Output of a DFT surrogate (not simulated directly):

GaSiTe3 (2L)
functional: ML-r2SCAN+rVV10
remark: this method failed a lab check
work of separation: 0.271 J/m²

MnTeSe3 (2L)
functional: ML-r2SCAN+rVV10
remark: this method failed a lab check
work of separation: 0.356 J/m²

bilayer SrCl2(H2S)2
functional: ML-r2SCAN+rVV10
remark: this method failed a lab check
work of separation: 0.358 J/m²

bilayer TiCl3 (group 151)
functional: ML-r2SCAN+rVV10
remark: this method failed a lab check
work of separation: 0.187 J/m²

AcCl3 (2L)
functional: ML-r2SCAN+rVV10
remark: this method failed a lab check
work of separation: 0.290 J/m²

MnTeS4 (2L)
functional: ML-r2SCAN+rVV10
remark: this method failed a lab check
work of separation: 0.316 J/m²

InGeSe3 (2L)
functional: ML-r2SCAN+rVV10
remark: this method failed a lab check
work of separation: 0.256 J/m²

bilayer InTe2
functional: ML-r2SCAN+rVV10
remark: this method failed a lab check
work of separation: 0.337 J/m²

TiNBr (2L)
functional: ML-r2SCAN+rVV10
remark: this method failed a lab check
work of separation: 0.245 J/m²

CuBr(OH) (2L)
functional: ML-r2SCAN+rVV10
remark: this method failed a lab check
work of separation: 0.389 J/m²

bilayer Y2Se2S
functional: ML-r2SCAN+rVV10
remark: this method failed a lab check
work of separation: 0.279 J/m²

SrBi2O4 (2L)
functional: ML-r2SCAN+rVV10
remark: this method failed a lab check
work of separation: 0.353 J/m²

Bi4O3Se3 (2L)
functional: ML-r2SCAN+rVV10
remark: this method failed a lab check
work of separation: 0.353 J/m²

AgBiP2Se6 (2L)
functional: ML-r2SCAN+rVV10
remark: this method failed a lab check
work of separation: 0.262 J/m²

Nb2GeS2 (2L)
functional: ML-r2SCAN+rVV10
remark: this method failed a lab check
work of separation: 0.405 J/m²

bilayer TaS2Cl2
functional: ML-r2SCAN+rVV10
remark: this method failed a lab check
work of separation: 0.228 J/m²

bilayer V2NiSe6
functional: ML-r2SCAN+rVV10
remark: this method failed a lab check
work of separation: 0.365 J/m²

TiVS4 (2L)
functional: ML-r2SCAN+rVV10
remark: this method failed a lab check
work of separation: 0.344 J/m²

CuC4N2H4Cl2 (2L)
functional: ML-r2SCAN+rVV10
remark: this method failed a lab check
work of separation: 0.279 J/m²

bilayer AlTeI
functional: ML-r2SCAN+rVV10
remark: this method failed a lab check
work of separation: 0.187 J/m²

bilayer ReSeS
functional: ML-r2SCAN+rVV10
remark: this method failed a lab check
work of separation: 0.333 J/m²

NaZr2O4(OH) (2L)
functional: ML-r2SCAN+rVV10
remark: this method failed a lab check
work of separation: 0.487 J/m²

TiOBr2 (2L)
functional: ML-r2SCAN+rVV10
remark: this method failed a lab check
work of separation: 0.213 J/m²

AlOF (2L)
functional: ML-r2SCAN+rVV10
remark: this method failed a lab check
work of separation: 0.427 J/m²

bilayer SrB2N2H10
functional: ML-r2SCAN+rVV10
remark: this method failed a lab check
work of separation: 0.285 J/m²

bilayer LiPH2O2
functional: ML-r2SCAN+rVV10
remark: this method failed a lab check
work of separation: 0.153 J/m²

bilayer Na2Sn(OH)6
functional: ML-r2SCAN+rVV10
remark: this method failed a lab check
work of separation: 0.434 J/m²

SnPS3 (2L)
functional: ML-r2SCAN+rVV10
remark: this method failed a lab check
work of separation: 0.241 J/m²

bilayer ScOBr
functional: ML-r2SCAN+rVV10
remark: this method failed a lab check
work of separation: 0.213 J/m²

Bi2SeS2 (2L)
functional: ML-r2SCAN+rVV10
remark: this method failed a lab check
work of separation: 0.273 J/m²

bilayer TaAgP2S6
functional: ML-r2SCAN+rVV10
remark: this method failed a lab check
work of separation: 0.253 J/m²

Nb2SiTe4 (2L)
functional: ML-r2SCAN+rVV10
remark: this method failed a lab check
work of separation: 0.327 J/m²